Neural-network predictions for materials that may not exist.

ML-r2SCAN+rVV10 gives the WSi2(110) [I4/mmm]/GeO2(10-11) [P3121] interface (remark: this method failed a lab check) a work of separation of 2.0 J/m^2.

ML-r2SCAN+rVV10 gives R-3m Sb2Te3(0001) on P21/c Co2Al9(101) (remark: this method failed a lab check) a work of separation of 1.2 J/m^2.

ML-r2SCAN+rVV10 predicts that the Ag2F(10-10) [P-3m1]/WN(0001) [P-6m2] interface, fit 2 (remark: this method failed a lab check) has a work of separation of 3.4 J/m^2.

ML-r2SCAN+rVV10 predicts that the CoPt(001) [P4/mmm]/CoAl(100) [Pm-3m] interface (remark: this method failed a lab check) has a work of separation of 5.7 J/m^2.

ML-r2SCAN+rVV10 gives the Sr3P4(010) [Fdd2]/ZrW2(100) [Fd-3m] interface, fit 2 (remark: this method failed a lab check) a work of separation of 3.1 J/m^2.

ML-r2SCAN+rVV10 gives the MgCu2(111) [Fd-3m]/BaTiO3(110) [P4mm] interface (remark: this method failed a lab check) a work of separation of 1.6 J/m^2.

ML-r2SCAN+rVV10 gives the NaN3(01-12) [R-3m]/RuB2(110) [Pmmn] interface (remark: this method failed a lab check) a work of separation of 0.7 J/m^2.

ML-r2SCAN+rVV10 predicts that the CaIn2P2(0001) [P63/mmc]/Cr2O3(0001) [R-3c] interface (remark: this method failed a lab check) has a work of separation of 1.3 J/m^2.

ML-r2SCAN+rVV10 gives the In(101) [I4/mmm]/CuInS2(101) [I-42d] interface (remark: this method failed a lab check) a work of separation of 0.8 J/m^2.

ML-r2SCAN+rVV10 predicts that the C(0001) [P63/mmc]/AgScO2(0001) [R-3m] interface (remark: this method failed a lab check) has a work of separation of 0.7 J/m^2.

ML-r2SCAN+rVV10 predicts that the HfC(100) [Fm-3m]/BaSnO3(110) [Pm-3m] interface (remark: this method failed a lab check) has a work of separation of 1.5 J/m^2.

ML-r2SCAN+rVV10 gives I41md NbP(001) on P-4m2 HgCdTe2(001) [zincblende (100)] (remark: this method failed a lab check) a work of separation of 2.3 J/m^2.

ML-r2SCAN+rVV10 predicts that the MgSe(100) [Fm-3m]/AgGaS2(101) [I-42d] interface (remark: this method failed a lab check) has a work of separation of 0.5 J/m^2.

ML-r2SCAN+rVV10 predicts that P4/mbm Nb3B2(100) on Pnnm PtO2(010) (remark: this method failed a lab check) has a work of separation of 5.8 J/m^2.

ML-r2SCAN+rVV10 gives the NdZn(110) [Pm-3m]/ZnSe2(100) [Pa-3] interface (remark: this method failed a lab check) a work of separation of 3.0 J/m^2.

ML-r2SCAN+rVV10 gives the CoAl(110) [Pm-3m]/PrHg(100) [Pm-3m] interface (remark: this method failed a lab check) a work of separation of 2.8 J/m^2.

ML-r2SCAN+rVV10 gives the Nb6C5(110) [C2/m]/SrF2(110) [Fm-3m] interface (remark: this method failed a lab check) a work of separation of 1.1 J/m^2.

ML-r2SCAN+rVV10 gives the In2Si2O7(010) [C2/m]/PtSi(101) [Pnma] interface (remark: this method failed a lab check) a work of separation of 1.8 J/m^2.

ML-r2SCAN+rVV10 gives the Co(0001) [P63/mmc]/MnF2(100) [P42/mnm] interface (remark: this method failed a lab check) a work of separation of 0.9 J/m^2.

ML-r2SCAN+rVV10 predicts that the Re(0001) [P63/mmc]/Cu3Al(001) [Pmmn] interface (remark: this method failed a lab check) has a work of separation of 4.1 J/m^2.

ML-r2SCAN+rVV10 predicts that the In(101) [I4/mmm]/NaHF2(01-12) [R-3m] interface (remark: this method failed a lab check) has a work of separation of 0.2 J/m^2.

ML-r2SCAN+rVV10 predicts that the TiAl3(112) [I4/mmm]/ZrC(100) [Fm-3m] interface (remark: this method failed a lab check) has a work of separation of 2.4 J/m^2.

ML-r2SCAN+rVV10 predicts that the Ni3P(110) [I-4]/CdSe(110) [F-43m] interface (remark: this method failed a lab check) has a work of separation of 1.0 J/m^2.

ML-r2SCAN+rVV10 gives the Ru4Si3(001) [Pnma]/YOF(0001) [R-3m] interface (remark: this method failed a lab check) a work of separation of 0.5 J/m^2.